Learned estimates of DFT results for known or invented materials (not first-principles results).

Crystal; Symmetry; Case; Theory; Remark; Result
BaPb15Se16; Im-3m; Sr on Ba's site; ML-r²SCAN with HSE06 band edges; further charges may be stable; acceptor ionization energy (0/1-) 1.22 eV
interface of Ga0.0625In0.9375P with MgSe0.75S0.25 (substrate: GaAs(001)); -; -; ML-HSE06+SOC; this method failed a lab check; valence band offset ΔEv (positive if lower in MgS0.25Se0.75) 1.49 eV
Ti2Ga on diamond(001); -; -; ML-r²SCAN with HSE06 band edges; this method failed a lab check; electron Schottky barrier 3.69 eV
interface of CaSnO3 with La0.5Y0.5Sc0.5Lu0.5O3 (substrate: KTaO3(001)); -; -; an ML model of a dielectric-dependent hybrid+SOC; this method failed a lab check; valence band offset ΔEv (positive if lower in La0.5Y0.5Sc0.5Lu0.5O3) -1.23 eV
orthorhombic Mn8Al3Cu4Ge9; Cmmm; -; ML-r²SCAN; -; modulus of rigidity (G) 65 GPa
tetragonal MgGeAs2(101) with a trigonal Ta2C(01-11) overlayer; -; -; ML-r²SCAN+rVV10 with HSE06 band edges; this method failed a lab check; electron Schottky barrier 0.78 eV
trigonal Mo(TeO4)2; P3m1; -; ML-r²SCAN+rVV10; -; mh* 2.59 m_0
fcc indium metal; -; Nb as a dilute alloying solute; ML-r²SCAN; -; ΔH_sol (elemental solute reference) 1.13 eV
MnGe; P213; -; ML-r²SCAN; -; mean linear CTE at 300 K 27.0 ppm/K
In solute in Ni at 400 K; -; -; ML-r²SCAN; -; grain boundary segregation free energy -0.74 eV
Cd solute in Cu at 900 K; -; -; ML-r²SCAN; -; grain boundary segregation free energy -0.49 eV
tetragonal Pd4GaTh2O3; I4/mmm; -; ML-r²SCAN; -; ΔHf -2.11 eV/atom